Estimates from a network trained on simulations for materials that may not exist

Formula & Symmetry & Theory & Bulk modulus −V(∂P/∂V) [GPa] \\
\hline
Ca2Ni3GaGe4 & P-4m2 & ML-r2SCAN & 99 \\
Mo3Mn & Fm-3m & ML-r2SCAN & 209 \\